Estimates, from a fitted model

# ML-estimated band-gap energy [eV]; ML-estimated high-frequency dielectric constant; ML-estimated shear modulus [GPa]; ML-estimated mean atomic volume [Å³ per atom]; ML-estimated Young's modulus [GPa]
Zn$_{2}$Li$_{4}$K$_{2}$Se$_{5}$ | 3.05 4.42 17.9 22.4 44.5
LiYP2O7 | 7.63 2.69 39.3 12.41 100
HfPO4F | 6.75 2.78 54 13.34 142
OsCsO$_{3}$ | 0.48 7.1 23.0 17.28 60
Cs$_{2}$LiYCl$_{2.4}$Br$_{3.6}$ | 6.45 2.94 10.1 32.0 25.3
NaFeC$_{2}$O$_{6}$ | 2.60 3.28 36.5 10.61 91
Sr$_{0.99}$Cd$_{0.01}$Se | 3.96 4.66 29.3 30.2 71
YCuP$_{2}$Se$_{6}$ | 1.83 7.3 15.1 24.3 38.7